Calculated results with some random noise added

According to approximate HSE06, one C atom in place of a host O atom with the N-on-O substitution as its nearest neighbour in monoclinic ZrO2 (remark: C_O–N_O(+7) may not be converged; C_O(+6) may not be converged; a level of C_O–N_O may be missing) has a binding energy (positive if they attract) (C_O(+6) + N_O(+1) → C_O–N_O(+7)) of 0.5 eV.
At the approximate HSE06 level, Y substituting for Hf beside a S atom occupying an O site in monoclinic HfO2 (remark: S_O–Y_Hf(+7) may not be converged; S_O(+8) may not be converged; the host may rearrange around Y_Hf(+1); a level of S_O–Y_Hf may be missing) shows a complex binding energy with E_F at the host's own trapped hole's level of 1.58 eV.
According to approximate HSE06, Ag_int, q = +1 in 3C-SiC has a migration barrier (in all three dimensions) of 1.21 eV.
According to approximate HSE06, Hf on Al's site in θ-Al2O3 (C2/m) has a ε(+1/0) referenced to the valence band edge of 6 eV.
According to approximate HSE06, the N vacancy immediately neighbouring substitutional Zn on the Al site in wurtzite AlN has a binding energy (positive if they attract) (Zn_Al(0) + v_N(+2) → Zn_Al–v_N(+2)) of 2.43 eV.
At the approximate HSE06 level, a Mg atom occupying a Ga site beside Cl replacing an O atom in β-Ga2O3 shows a Fermi-level-dependent binding energy at the conduction band's bottom of 0.83 eV.
According to approximate HSE06, Ga on Si's site next to Zn on Si's site in silicon has a pair binding energy (Ga_Si(-1) + Zn_Si(0) → Ga_Si–Zn_Si(-1)) of 0.83 eV.
According to approximate HSE06, the La_Hf-V_O pair in HfZrO4 (Pc) (an ordered alloy) has a 0/-1 thermodynamic level below the CBM of 1.17 eV.